Estimated by a model fitted to DFT

We ran surrogate r²SCAN on vacancy-mediated S diffusion on the Si sublattice in SiC [P6₃mc, #186] (4H, charge state +2) and found that its migration barrier is 5.96 eV.
When diffusion of interstitial Mn in ordered In₀.₅Ga₀.₅As [P4̄m2, #115] (ordered zinc-blende, charge state +1) is calculated with surrogate r²SCAN, the migration barrier is 0.44 eV.
We ran surrogate r²SCAN on vacancy-mediated vanadium diffusion on the Ir sublattice in Ir [Fm3̄m, #225] (fcc) and found that its migration barrier is 2.31 eV.
When diffusion of interstitial vanadium in SnO₂ [P4₂/mnm, #136] (rutile, charge state +2) is calculated with surrogate HSE06, the migration barrier is 1.17 eV.
When Fe migration by the interstitial mechanism in ZnO [P63mc] (wurtzite, charge +3) is calculated with estimated r²SCAN, the migration barrier is 0.81 eV.
When vacancy-mediated Al diffusion on the Si sublattice in TiSi₂ [Fddd, #70] (C54) is calculated with ML-estimated r²SCAN, the migration barrier is 1.13 eV.
When diffusion of interstitial N in Sc₂O₃ [Ia3̄, #206] (bixbyite, charge state +1) is calculated with ML-r²SCAN, the migration barrier is 1.57 eV.
When diffusion of interstitial Au in BN [F4̄3m, #216] (zinc-blende, charge state 0) is calculated with surrogate r²SCAN, the migration barrier is 1.26 eV.
We ran ML-predicted HSE06 on diffusion of interstitial Sn in LaAlO₃ [R3̄c, #167] (rhombohedral, charge state +2) and found that its migration barrier is 1.38 eV.
When vacancy-mediated Br diffusion on the O sublattice in Al₂O₃ [R3̄c, #167] (corundum, charge state +1) is calculated with ML-r²SCAN, the migration barrier is 4.7 eV.
When vacancy-mediated I diffusion on the O sublattice in HfO₂ [Pca2₁, #29] (polar orthorhombic, charge state +3) is calculated with surrogate HSE06, the migration barrier is 2.15 eV.
When diffusion of interstitial Ta in ZrO₂ [P4₂/nmc, #137] (tetragonal, charge state +1) is calculated with ML-estimated r²SCAN, the migration barrier is 1.86 eV.
We ran ML-predicted HSE06 on Fe migration by the vacancy mechanism in TiO2 [P42/mnm] (rutile, on Ti's site, paired with a vacancy of Ti, charge -3) and found that its migration barrier is 1.89 eV.
We ran ML-predicted r²SCAN on Zn migration by the vacancy mechanism in ZrN [Fm-3m] (rock-salt, on N's site, paired with a vacancy of N) and found that its migration barrier is 3.81 eV.
We ran estimated r²SCAN on C migration by the vacancy mechanism in La2O3 [P-3m1] (hexagonal, on O's site, paired with a vacancy of O, charge -2) and found that its migration barrier is 2.16 eV.
When Ba migration by the vacancy mechanism in AlN [P63mc] (wurtzite, on Al's site, paired with a vacancy of Al, charge -4) is calculated with ML-estimated r²SCAN, the migration barrier is 3.07 eV.
When S migration by the vacancy mechanism in Ti [P63/mmc] (hcp, on Ti's site, paired with a vacancy of Ti) is calculated with ML-predicted r²SCAN, the migration barrier is 1.1 eV.
We ran ML-estimated r²SCAN on vacancy-mediated Ni diffusion on the N sublattice in TaN [P6̄m2, #187] (WC-type) and found that its migration barrier is 4.78 eV.
We ran ML-predicted HSE06 on diffusion of interstitial Lu in InGaZnO₄ [P2/m, #10] (ordered crystalline, charge state +3) and found that its migration barrier is 1.54 eV.
We ran ML-HSE06 on diffusion of interstitial C in SiO₂ [P3₂21, #154] (α-quartz, charge state -2) and found that its migration barrier is 1.74 eV.
We ran ML-predicted r²SCAN on Cl migration by the vacancy mechanism in MgO [Fm-3m] (rock-salt, on O's site, paired with a vacancy of O, charge -1) and found that its migration barrier is 5.15 eV.
We ran estimated r²SCAN on S migration by the vacancy mechanism in Y3Al5O12 [Ia-3d] (garnet, on O's site, paired with a vacancy of O, charge 0) and found that its migration barrier is 3.6 eV.
When diffusion of interstitial Cr in ZnSe [F4̄3m, #216] (zinc-blende, charge state 0) is calculated with estimated r²SCAN, the migration barrier is 0.53 eV.
When In migration by the interstitial mechanism in Si [Fd-3m] (diamond-cubic, charge 0) is calculated with ML-estimated r²SCAN, the migration barrier is 1.33 eV.
We ran ML-r²SCAN on diffusion of interstitial C in GeO₂ [P3₁21, #152] (α-quartz, charge state +4) and found that its migration barrier is 1.2 eV.
When diffusion of interstitial Ta in Ge [Fd3̄m, #227] (diamond-cubic, charge state +2) is calculated with ML-estimated r²SCAN, the migration barrier is 1.57 eV.
When I migration by the interstitial mechanism in MoS2 [P63/mmc] (bulk 2H, charge -1) is calculated with ML-HSE06, the migration barrier is 1.08 eV.
We ran ML-predicted HSE06 on diffusion of interstitial Au in InP [F4̄3m, #216] (zinc-blende, charge state +1) and found that its migration barrier is 0.58 eV.
We ran surrogate HSE06 on diffusion of interstitial Ti in ZnS [F4̄3m, #216] (zinc-blende, charge state +1) and found that its migration barrier is 1.14 eV.
When vacancy-mediated Mn diffusion on the Cd sublattice in CdTe [F4̄3m, #216] (zinc-blende, charge state 0) is calculated with ML-predicted r²SCAN, the migration barrier is 1.39 eV.
We ran ML-r²SCAN on Co migration by the interstitial mechanism in YF3 [Pnma] (orthorhombic, charge +1) and found that its migration barrier is 1.29 eV.
When vacancy-mediated Se diffusion on the N sublattice in TiN [Fm3̄m, #225] (rock-salt) is calculated with ML-predicted r²SCAN, the migration barrier is 3.68 eV.